However they are worded, all statements below give machine-learned estimates of the named method's results, not calculations or measurements. Some random noise has been added.

The binding energy (neutral pair relative to its separate neutral parts, positive if bound) obtained with surrogate HSE06 for a defect pair in GaN (P63mc) with one Ti atom in an interstitial position next to the Cu interstitial is 1.1 eV.
Our surrogate HSE06 estimate of the pair binding energy for Ge at a site normally held by W with the Nb_i defect as its nearest neighbour in bulk 2H-WSe2 (remark: all defects neutral) is about 3.82 eV.
For a defect pair in bulk 2H-MoS2 with the Te_S substitutional defect next to an extra Mn atom between lattice sites, the neutral-pair binding energy at the surrogate HSE06 level of theory is 0.3 eV.
The predicted pair dissociation energy (energy needed to split the neutral pair into isolated neutral defects) for an extra Ta atom between lattice sites as a nearest neighbour of a single O interstitial in BAs, using surrogate HSE06, is 0.94 eV.
For the binding energy (drop in energy from two distant neutral defects to one neutral pair) for Cl at an interstitial site directly beside Li on the Zn sublattice in zinc-blende ZnTe, the surrogate HSE06 value is 0.86 eV.
System: Sc at an interstitial site and interstitial Pd in adjacent positions in the polar orthorhombic HfO2 lattice; functional: surrogate HSE06; neutral-pair binding energy: 1.72 eV.
The table lists the surrogate HSE06 defect-pair binding energy for F at an interstitial site and one Ge atom in place of a host B atom in adjacent positions in the BN (F-43m) lattice (remark: all defects neutral) as about 3.30 eV.
Surrogate HSE06 pairing energy (isolated neutral defects minus neutral pair, positive if bound) for the V_Hf defect paired with the Ba_Si substitutional defect at nearest-neighbour distance in hafnon, HfSiO4: about 4.8 eV.
Within the surrogate HSE06 approximation, the binding energy (energy released when two neutral defects form a neutral pair) for one Be atom in place of a host Si atom paired with a single Zr vacancy at nearest-neighbour distance in ZrSiO4 takes the value -0.2 eV.
